Output of a DFT surrogate for real and hypothetical materials

Nd5V19Ir6 (P6/mmm); ML-DFT-r2SCAN; optical reflectivity R at 450 nm 56.5 %